Approximate values from a learned model for real and hypothetical materials

[ML-r2SCAN with HSE06's shift] La0.53Si0.31Ge0.16O1.74 glass (remark: a learned potential made the glass; this method failed a lab check): estimated Tauc gap = 5.81 eV
[ML-r2SCAN with HSE06's shift] amorphous Hf54Al23Si23 oxynitride with 41% N (remark: a learned potential made the glass; this method failed a lab check): estimated Tauc gap = 3.88 eV
[ML-r2SCAN with HSE06's shift] amorphous Zr oxynitride with 93% N (remark: a learned potential made the glass; this method failed a lab check): estimated Tauc gap = 2.65 eV
[ML-r2SCAN with HSE06's shift] amorphous Si60Al28B12 oxynitride with 37% N (remark: a learned potential made the glass; this method failed a lab check): estimated Tauc gap = 5.39 eV
[ML-r2SCAN with HSE06's shift] amorphous Y63Al26Ta11 oxide (remark: a learned potential made the glass; this method failed a lab check): estimated Tauc gap = 5.29 eV
[ML-r2SCAN with HSE06's shift] Te0.5Si0.25Sb0.19Ta0.06 glass (remark: a learned potential made the glass; this method failed a lab check): estimated Tauc gap = 0.97 eV
[ML-r2SCAN with HSE06's shift] amorphous Si19Ti21Se48Te12 (remark: a learned potential made the glass; this method failed a lab check): estimated Tauc gap = 1.58 eV
[ML-r2SCAN with HSE06's shift] Si0.59Te0.24Sb0.17 glass (remark: a learned potential made the glass; this method failed a lab check): estimated Tauc gap = 0.76 eV
[ML-r2SCAN with HSE06's shift] Te-Ta glass (40 at.% Ta, balance Te) (remark: a learned potential made the glass; this method failed a lab check): estimated Tauc gap = 1.58 eV
[ML-r2SCAN with HSE06's shift] silicon zirconium aluminum oxynitride glass (Zr/(Si+Zr+Al) = 0.19, Al/(Si+Zr+Al) = 0.16, N/(N+O) = 0.1) (remark: a learned potential made the glass; this method failed a lab check): estimated Tauc gap = 4.98 eV
[ML-r2SCAN with HSE06's shift] Zr0.56Nb0.44O2.22 glass (remark: a learned potential made the glass; this method failed a lab check): estimated Tauc gap = 4.33 eV
[ML-r2SCAN with HSE06's shift] amorphous Y56Ta44 oxide (remark: a learned potential made the glass; this method failed a lab check): estimated Tauc gap = 5.02 eV
[ML-r2SCAN with HSE06's shift] Ge0.51S0.38Te0.11 glass (remark: a learned potential made the glass; this method failed a lab check): estimated Tauc gap = 0.68 eV
[ML-r2SCAN with HSE06's shift] Sb0.57Te0.36S0.07 glass (remark: a learned potential made the glass; this method failed a lab check): estimated Tauc gap = 0.43 eV
[ML-r2SCAN with HSE06's shift] La0.52Al0.45Ta0.03O1.53 glass (remark: a learned potential made the glass; this method failed a lab check): estimated Tauc gap = 5.52 eV
[ML-r2SCAN with HSE06's shift] Ba0.81Ti0.12Ta0.07O1.23 glass (remark: a learned potential made the glass; this method failed a lab check): estimated Tauc gap = 4.09 eV
[ML-r2SCAN with HSE06's shift] Al0.72Ti0.16Hf0.12O1.64 glass (remark: a learned potential made the glass; this method failed a lab check): estimated Tauc gap = 4.39 eV
[ML-r2SCAN with HSE06's shift] silicon boron oxynitride glass (B/(Si+B) = 0.27, N/(N+O) = 0.29) (remark: a learned potential made the glass; this method failed a lab check): estimated Tauc gap = 5.51 eV
[ML-r2SCAN with HSE06's shift] amorphous Mg47Si43B10 oxide (remark: a learned potential made the glass; this method failed a lab check): estimated Tauc gap = 5.99 eV
[ML-r2SCAN with HSE06's shift] glassy SiO2-La2O3-P2O5 (molar ratio 93.6:4.8:1.6) (remark: a learned potential made the glass; this method failed a lab check): estimated Tauc gap = 6.77 eV
[ML-r2SCAN with HSE06's shift] hafnium yttrium oxynitride glass (Y/(Hf+Y) = 0.46, N/(N+O) = 0.42) (remark: a learned potential made the glass; this method failed a lab check): estimated Tauc gap = 3.38 eV
[ML-r2SCAN with HSE06's shift] Te0.53Zn0.18Sb0.17Se0.12 glass (remark: a learned potential made the glass; this method failed a lab check): estimated Tauc gap = 0.81 eV
[ML-r2SCAN with HSE06's shift] Bi0.36Nb0.35Al0.18Zn0.11O1.8 glass (remark: a learned potential made the glass; this method failed a lab check): estimated Tauc gap = 3.86 eV
[ML-r2SCAN with HSE06's shift] glassy ZrO2-SiO2-La2O3 (molar ratio 54.1:35.4:10.5) (remark: a learned potential made the glass; this method failed a lab check): estimated Tauc gap = 5.49 eV
[ML-r2SCAN with HSE06's shift] amorphous Si90Hf10 oxide (remark: a learned potential made the glass; this method failed a lab check): estimated Tauc gap = 6.72 eV
[ML-r2SCAN with HSE06's shift] amorphous B21Ga5S50Se24 (remark: a learned potential made the glass; this method failed a lab check): estimated Tauc gap = 2.12 eV
[ML-r2SCAN with HSE06's shift] Hf0.55B0.38Si0.07O1.81 glass (remark: a learned potential made the glass; this method failed a lab check): estimated Tauc gap = 5.86 eV
[ML-r2SCAN with HSE06's shift] hafnium lanthanum silicon oxynitride glass (La/(Hf+La+Si) = 0.26, Si/(Hf+La+Si) = 0.13, N/(N+O) = 0.19) (remark: a learned potential made the glass; this method failed a lab check): estimated Tauc gap = 4.11 eV
[ML-r2SCAN with HSE06's shift] La0.59Nb0.35Y0.06O1.85 glass (remark: a learned potential made the glass; this method failed a lab check): estimated Tauc gap = 4.71 eV
[ML-r2SCAN with HSE06's shift] amorphous Si80Ca12Y8 oxynitride with 59% N (remark: a learned potential made the glass; this method failed a lab check): estimated Tauc gap = 4.74 eV
[ML-r2SCAN with HSE06's shift] amorphous Ti49Mg42Si9 oxide (remark: a learned potential made the glass; this method failed a lab check): estimated Tauc gap = 4.33 eV
[ML-r2SCAN with HSE06's shift] Nb0.64Si0.36O2.32 glass (remark: a learned potential made the glass; this method failed a lab check): estimated Tauc gap = 4.40 eV